Approximate values from a learned model for possibly hypothetical materials (not calculations)

With an ML model of a dielectric-dependent hybrid + spin-orbit coupling, we obtain for PbHf0.5Sn0.5O3/Ba0.5Pb0.5ZrO3 on SrTiO3(001) (remark: this method failed a lab check) a VBO (first layer − the second layer) of -0.01 eV.

With an ML model of a dielectric-dependent hybrid + spin-orbit coupling, we obtain for an AgNbO$_3$/LaScO$_3$ heterostructure, (001) orientation, at the in-plane lattice constant of PbHfO$_3$ (remark: this method failed a lab check) a VBO (first layer − the second layer) of 0.88 eV.

With an ML model of a dielectric-dependent hybrid + spin-orbit coupling, we obtain for a La$_{0.5}$Bi$_{0.5}$Al$_{0.5}$In$_{0.5}$O$_3$/LaAlO$_3$ heterostructure, (001) orientation, at the in-plane lattice constant of NdGaO$_3$ (remark: this method failed a lab check) a VBO (first layer − the second layer) of 0.60 eV.

With an ML model of a dielectric-dependent hybrid + spin-orbit coupling, we obtain for a NaSbO$_3$/K$_{0.5}$Na$_{0.5}$Nb$_{0.5}$Sb$_{0.5}$O$_3$ heterostructure, (001) orientation, at the in-plane lattice constant of GdScO$_3$ (remark: this method failed a lab check) a VBO (first layer − the second layer) of -0.24 eV.